compound, space group, case, method, remark, result
ZnAlSiSb3, "Cm, No. 8", "point defect Na_Zn, at the allowed chemical potentials that minimize its formation energy", ML-r2SCAN+rVV10 with HSE06 band edges, further charges may be stable, defect formation energy E^f for a mid-gap Fermi level 1.25 eV
BaPt2P3, "P21/c, No. 14", "vanadium-for-P substitution, at the allowed chemical potentials that minimize its formation energy", ML-r2SCAN with HSE06 band edges, further charges may be stable, defect formation energy E^f for a mid-gap Fermi level 1.98 eV
lithium disilicate, "Aem2, No. 39", "point defect V_O, at the allowed chemical potentials that minimize its formation energy", ML-r2SCAN with HSE06 band edges, further charges may be stable, defect formation energy E^f for a mid-gap Fermi level 1.04 eV
Sr3CaO4, "Pm-3m, No. 221", point defect C_i, "an ML model of the study of a defect (r2SCAN, against HSE06's band edges)", further charges may be stable, defect formation enthalpy at mid-gap EF under the growth conditions most favourable to the defect 4.45 eV